Within ML-HSE06, a Zr-on-Y substitution (ZrY) in tetragonal yttrium oxide fluoride in P4/nmm, #129 (remark: further charges may be stable) is found to have a transition level above valence band (+1/0) of 5.21 eV.